Surrogate-model predictions

With estimated r2SCAN+rVV10, we obtain for Cr2AlC(10-10) on a NaMgAs(101) substrate (remark: this method failed a lab check: work of separation) a work of separation of 1.04 J/m². With estimated r2SCAN+rVV10, we obtain for Cr3C2(001) on a Zr3Te(100) substrate a work of separation of 3.69 J/m². Calculations on Ni(111) in contact with WSi2(101) (molybdenum disilicide type) with estimated r2SCAN+rVV10 (remark: this method has passed no lab check, and failed one on pairs that react) yield a work of separation of 4.46 J/m². With estimated r2SCAN+rVV10, we obtain for P63/mmc RhTe(10-10) on Pm-3m YPd3(111) a work of separation of 1.74 J/m².